Surrogate-model predictions for known or invented materials (not calculations):

When La5Zn2Bi (No. 140) is calculated with ML-r2SCAN meta-GGA, the B_0 is 40.9 GPa.

We ran ML-r2SCAN meta-GGA on CdPtSn2O6 (No. 65) and found that its B_0 is 186 GPa.

When Ba2PtGa (Amm2) is calculated with ML-r2SCAN+rVV10, the B_0 is 30.9 GPa.

We ran ML-r2SCAN meta-GGA on SmPd2Ga (Pnma) and found that its B_0 is 114 GPa.

When Ba2Ag4Zn3Al (No. 115) is calculated with ML-r2SCAN meta-GGA, the B_0 is 51.6 GPa.

When Ru2Te2SeS (No. 4) is calculated with ML-r2SCAN meta-GGA, the B_0 is 137 GPa.

When Li2AlZn2GaBN5 (No. 12) is calculated with ML-r2SCAN+rVV10, the B_0 is 134 GPa.

When Y2Mg2ZnIn (No. 64) is calculated with ML-r2SCAN meta-GGA, the B_0 is 55 GPa.

When Sb2BeSiSe4 (I-4) is calculated with ML-DFT (PBEsol), the B_0 is 35.1 GPa.

When Sr10Mg6Ni5Hg4P15 (P4mm) is calculated with ML-r2SCAN meta-GGA, the B_0 is 62 GPa.

When SiBi2Se4Br4Cl7 (No. 2) is calculated with ML-r2SCAN+rVV10, the B_0 is 13.8 GPa.

When ThFeSb (No. 216) is calculated with ML-r2SCAN meta-GGA, the B_0 is 93 GPa.

When Mg8Pd2In3 (Cmmm) is calculated with ML-r2SCAN meta-GGA, the B_0 is 52 GPa.

When IrRh8As4Te8 (No. 166) is calculated with ML-r2SCAN meta-GGA, the B_0 is 113 GPa.

We ran ML-r2SCAN meta-GGA on Ru2Te3O12 (Cmm2) and found that its B_0 is 121 GPa.

When ordered K0.5Li0.5F (No. 194) is calculated with ML-r2SCAN+rVV10, the B_0 is 49.4 GPa.

We ran ML-r2SCAN+rVV10 on Tm3IrAg2 (P-3m1) and found that its B_0 is 102 GPa.

We ran ML-r2SCAN meta-GGA on La6Al5P20Pt15Se4 (No. 115) and found that its B_0 is 133 GPa.

When SiSbAsSe5 (No. 12) is calculated with ML-r2SCAN+rVV10, the B_0 is 24.7 GPa.

We ran ML-r2SCAN meta-GGA on ordered ZnSe0.5S0.5 (No. 122) and found that its B_0 is 71 GPa.

When CsAgPo3Se (No. 19) is calculated with ML-r2SCAN+rVV10, the B_0 is 18.4 GPa.

When LiPd2Sc2 (No. 194) is calculated with ML-DFT (PBEsol), the B_0 is 90 GPa.

We ran ML-r2SCAN meta-GGA on Y4As2PSe (No. 10) and found that its B_0 is 85 GPa.

When Sc4TaN5 (No. 166) is calculated with ML-r2SCAN meta-GGA, the B_0 is 242 GPa.